Task: estimate the ML-r2SCAN+rVV10 result for triclinic Si13H10P2O6 in P-1.
Answer: mean electron mass 1.85 m_e

Task: estimate the ML-r2SCAN+rVV10 result for monoclinic Na3TaO4 (sodium orthotantalate) in C2/c.
Answer: mean electron mass 1.21 m_e

Q: What does ML-r2SCAN+rVV10 give for orthorhombic Cs2AgBr3Cl in Amm2?
A: The mean electron mass is 4.9 m_e.

Q: What does ML-r2SCAN+U+rVV10 give for trigonal Cd2MnI6 in P-31m?
A: The mean electron mass is 0.60 m_e.

Q: What does ML-DFT (r2SCAN) give for rhombohedral Sr2PbSnTe4 in R-3m?
A: The mean electron mass is 0.255 m_e.

Task: estimate the ML-DFT (r2SCAN) result for Cu3InTiSe4 in P21/m.
Answer: mean electron mass 1.29 m_e

Task: estimate the ML-DFT (r2SCAN) result for triclinic C7H3Cl2NO4 in P-1.
Answer: mean electron mass 6.9 m_e

Q: What does ML-DFT (r2SCAN) give for monoclinic BaNd2ZnO5 in P2_1/c?
A: The mean electron mass is 1.13 m_e.